Properties predicted by machine learning (not simulated directly).

ML-r²SCAN+rVV10 predicts that amorphous Mg93Y4Sr3 oxynitride with 6% N (remark: a learned potential made the glass) has a modulus of elasticity of 118 GPa.

ML-r²SCAN+rVV10 gives amorphous Pb30Al29Zr25Ge16 oxide (remark: a learned potential made the glass) a modulus of elasticity of 69 GPa.

ML-r²SCAN+rVV10 gives amorphous Ge46Pb24Al21Sc9 oxide (remark: a learned potential made the glass) a modulus of elasticity of 57 GPa.

ML-r²SCAN+rVV10 gives amorphous Sb3P85Te12 (remark: a learned potential made the glass) a modulus of elasticity of 29.6 GPa.

ML-r²SCAN+rVV10 predicts that glassy H<sub>0.31</sub>Ta<sub>0.3</sub>In<sub>0.28</sub>N<sub>0.11</sub> (2.562 g/cc) (remark: a learned potential made the glass) has a modulus of elasticity of 138 GPa.

ML-r²SCAN+rVV10 predicts that glassy Si<sub>0.7</sub>Mg<sub>0.3</sub>O<sub>1.7</sub> (remark: a learned potential made the glass) has a modulus of elasticity of 78 GPa.

ML-r²SCAN+rVV10 predicts that a-Si53H43C4 (1.911 g/cm3) (remark: a learned potential made the glass) has a modulus of elasticity of 61 GPa.

ML-r²SCAN gives glassy W<sub>0.78</sub>Fe<sub>0.11</sub>P<sub>0.06</sub>N<sub>0.05</sub> (remark: a learned potential made the glass; the modulus is about 15% above a fully relaxed glass's) a modulus of elasticity of 217 GPa.

ML-r²SCAN+rVV10 predicts that glassy La<sub>0.44</sub>Al<sub>0.38</sub>Li<sub>0.18</sub>O<sub>1.32</sub> (remark: a learned potential made the glass) has a modulus of elasticity of 87 GPa.

ML-r²SCAN+rVV10 gives amorphous Si86Mg14 oxynitride with 49% N (remark: a learned potential made the glass) a modulus of elasticity of 157 GPa.

ML-r²SCAN+rVV10 gives glassy Zn<sub>0.42</sub>Sb<sub>0.31</sub>Te<sub>0.2</sub>Se<sub>0.07</sub> (remark: a learned potential made the glass) a modulus of elasticity of 41.5 GPa.

ML-r²SCAN+rVV10 predicts that glassy aluminum silicon boron oxynitride (Al<sub>0.62</sub>Si<sub>0.21</sub>B<sub>0.17</sub>O<sub>0.995</sub>N<sub>0.407</sub>) (remark: a learned potential made the glass) has a modulus of elasticity of 150 GPa.

ML-r²SCAN predicts that melt-quenched amorphous Co<sub>0.71</sub>B<sub>0.13</sub>Si<sub>0.09</sub>P<sub>0.07</sub> (remark: a learned potential made the glass; the modulus is about 15% above a fully relaxed glass's) has a modulus of elasticity of 177 GPa.

ML-r²SCAN+rVV10 predicts that glassy In<sub>0.61</sub>La<sub>0.18</sub>Si<sub>0.12</sub>Hf<sub>0.09</sub>O<sub>1.6</sub> (remark: a learned potential made the glass) has a modulus of elasticity of 97 GPa.

ML-r²SCAN+rVV10 gives amorphous Ga53Se47 (remark: a learned potential made the glass) a modulus of elasticity of 51.9 GPa.

ML-r²SCAN+rVV10 gives glassy Ta<sub>0.48</sub>As<sub>0.36</sub>Te<sub>0.16</sub> (remark: a learned potential made the glass) a modulus of elasticity of 81 GPa.